Estimated by a model fitted to DFT

Compound & Functional & Remark & Interfacial work of separation [J m-2] \\
\hline
SrMg(111) with an Al(111) overlayer & ML-r²SCAN+rVV10 & - & 1.5 \\
SrF2(111) with a FeNi3(110) overlayer & ML-r²SCAN+rVV10 & this method failed a lab check: work of separation & 0.9 \\